Estimated by a model fitted to DFT

Task: estimate the ML-predicted r2SCAN+rVV10 result for the Pnma NiGe(001)/F-43m SiGe(110) interface (remark: this method failed a lab check: work of separation).
Answer: work of separation 2.13 J/m²

Q: What does ML-predicted r2SCAN+rVV10 give for the P4/mmm TiAlN₂(001) [rock salt (100)]/Fm-3m LaBi(100) interface?
A: The work of separation is 1.09 J/m².

Task: estimate the ML-predicted r2SCAN+rVV10 result for the P6/mmm NbAu₂(11-20)/I4₁/a SrMoO₄(001) interface (remark: this method failed a lab check: work of separation).
Answer: work of separation 1.08 J/m²

Q: What does ML-predicted r2SCAN+rVV10 give for I4/mcm Cr5B3(001) on I4/mmm MoSi2(110)?
A: The work of separation is 5.3 J/m².

Task: estimate the ML-predicted r2SCAN+rVV10 result for Pm-3m CoGa(110) on P3221 SiO2(10-11) (remark: this method failed a lab check: work of separation).
Answer: work of separation 1.74 J/m²

Task: estimate the ML-predicted r2SCAN+rVV10 result for R-3m RbErO2(0001) on Pm-3m CsPbBr3(100).
Answer: work of separation 0.29 J/m²

Q: What does ML-predicted r2SCAN+rVV10 give for the P-3m1 Zr₅Te₆(11-20)/Pm-3m K₃AuO(110) interface (remark: this method failed a lab check: work of separation)?
A: The work of separation is 0.92 J/m².

Q: What does ML-predicted r2SCAN+rVV10 give for the Pm-3m VIr₃(111)/P-3m1 Ta₂C(01-11) interface?
A: The work of separation is 4.7 J/m².

Task: estimate the ML-predicted r2SCAN+rVV10 result for the Pm-3m BaNbO₃(100)/P-3m1 Co₂AlSi₂(0001) interface.
Answer: work of separation 1.97 J/m²

Task: estimate the ML-predicted r2SCAN+rVV10 result for the P6₃/mmc Os(0001)/F-43m InAs(110) interface (remark: this method failed a lab check: work of separation).
Answer: work of separation 2.44 J/m²

Task: estimate the ML-predicted r2SCAN+rVV10 result for the Fd-3m SrPd₂(100)/I4/mcm Cr₅B₃(001) interface.
Answer: work of separation 3.38 J/m²

Task: estimate the ML-predicted r2SCAN+rVV10 result for the R-3m NaRhO₂(10-14)/I4/mmm Rb₂CaH₄(001) interface.
Answer: work of separation 0.68 J/m²

Q: What does ML-predicted r2SCAN+rVV10 give for the Im-3m Nb(100)/P-3m1 ZrSe₂(0001) interface (remark: this method failed a lab check: work of separation)?
A: The work of separation is 2.21 J/m².

Task: estimate the ML-predicted r2SCAN+rVV10 result for the Pm-3m LuPd(110)/F-43m BAs(110) interface (remark: this method failed a lab check: work of separation).
Answer: work of separation 2.43 J/m²

Q: What does ML-predicted r2SCAN+rVV10 give for the Fm-3m MnO(100)/I-4 ZnIn₂Te₄(100) interface?
A: The work of separation is 0.37 J/m².

Q: What does ML-predicted r2SCAN+rVV10 give for the Pnnm PtGe₂(010)/P4₂/mnm SnO₂(110) interface (remark: this method failed a lab check: work of separation)?
A: The work of separation is 1.27 J/m².

Q: What does ML-predicted r2SCAN+rVV10 give for the Pm-3m Cu₃Au(110)/Pa-3 MgSe₂(110) interface (remark: this method failed a lab check: work of separation)?
A: The work of separation is 1.68 J/m².

Q: What does ML-predicted r2SCAN+rVV10 give for Fm-3m ScSb(100) on Fd-3m MgRh2O4(100) (remark: this method failed a lab check: work of separation)?
A: The work of separation is 3.16 J/m².

Q: What does ML-predicted r2SCAN+rVV10 give for P6/mmm ScB2(11-20) on Im-3m Fe(111)?
A: The work of separation is 3.93 J/m².

Q: What does ML-predicted r2SCAN+rVV10 give for P4/mbm YB4(100) on F-43m CdS(111)A (remark: this method failed a lab check: work of separation)?
A: The work of separation is 1.93 J/m².

Task: estimate the ML-predicted r2SCAN+rVV10 result for the P6₃/mmc Ti₂GaC(0001)/P6/mmm SrPd₅(10-10) interface.
Answer: work of separation 5.02 J/m²

Task: estimate the ML-predicted r2SCAN+rVV10 result for Sb(0001) on MoB2(01−12) (rhombohedral MoB2 structure) (remark: this method has passed no lab check, and failed one on pairs that react).
Answer: work of separation 1.38 J/m²

Task: estimate the ML-predicted r2SCAN+rVV10 result for the P2₁/c La₂Si₂O₇(001)/Fd-3m Ge(111) interface.
Answer: work of separation 1.08 J/m²

Task: estimate the ML-predicted r2SCAN+rVV10 result for P6/mmm LaGa2(10-12) on Pm-3m YB6(110).
Answer: work of separation 2.69 J/m²